Rough figures, taken from calculations and perturbed at random.

With exchange and correlation described by approximate HSE, the E_b for Fermi level in the middle of the gap (positive if bound) for a Sn-vacancy complex in Ge is about 0.63 eV.
The short answer is that the approximate r²SCAN ΔE_m for migration in the (0 0 1) plane for interstitial B (B_i) diffusion in BeO (P6_3mc, wurtzite, singly negative) is about 0.59 eV.
Within approximate r2SCAN+rVV10 with HSE06 band edges, the valence band lineup (Al4C3 measured from SrAgP) for R-3m Al4C3(0001) on P63/mmc SrAgP(0001) comes to -2.1 eV.
In this work, the E_b for B_Si^0 + V_O^0 ⇌ (B_Si–V_O)^0 (positive if bound) for a B substitutional on Si neighboring an O vacancy in alpha-quartz SiO2 at the approximate r²SCAN level is about 2.96 eV.
In the case of a Si-vacancy complex in cubic diamond (C), the E_b for neutral defects (positive if bound) from approximate HSE is about 5.0 eV.
For the hole barrier height for Ti2AlN (0001) deposited on SiO2 (001) (P4_12_12) (remark: this method failed a lab check: a barrier's change between two metals on one substrate), the approximate r2SCAN+rVV10 with HSE06 band edges value is about 5.02 eV.
Density functional theory with approximate HSE puts the E_b for Fermi level at the host's own trapped hole's level (positive if bound) for N on O's site next to Si on Hf's site in monoclinic HfO2 (P21/c) (remark: N_O–Si_Hf(+5) can rearrange into a lower defect; the host may rearrange around N_O(+6); N_O(+6) may not be converged) at 1.2 eV.
The E_b for Fermi level in the middle of the gap (positive if bound) that approximate HSE assigns to a Si-vacancy complex in cubic diamond (C) is 5.67 eV.
The conduction band lineup (Sb2Te2Se measured from MoS2) that approximate r2SCAN+rVV10 with HSE06 band edges assigns to the 2D heterostructure Sb2Te2Se/MoS2 is about -0.44 eV.
